These calculated values have been blurred a little, so none is exact

corundum (Al<sub>2</sub>O<sub>3</sub>), N–Cl complex (N<sub>O</sub>–Cl<sub>O</sub>) by approximate HSE06 hybrid DFT -> binding energy of the complex ((Cl<sub>O</sub>-N<sub>O</sub>)<sup>+1</sup> formed from Cl<sub>O</sub><sup>+1</sup> + N<sub>O</sub><sup>0</sup>, positive means attraction) -0.11 eV
monoclinic HfO<sub>2</sub>, W–Ca complex (W<sub>Hf</sub>–Ca<sub>Hf</sub>) by approximate HSE06 hybrid DFT (remark: the host may rearrange around Ca_Hf–W_Hf(+3); the host may rearrange around Ca_Hf–W_Hf(+2)) -> (+3/+2) CTL below the CBM 6.15 eV
4H-SiC (space group P63mc), F on C's site next to interstitial N by approximate HSE06 hybrid DFT (remark: F_C–N_i(+2) can rearrange into a lower defect; F_C–N_i can rearrange into a lower defect) -> (+2/+1) CTL above the VBM 0.17 eV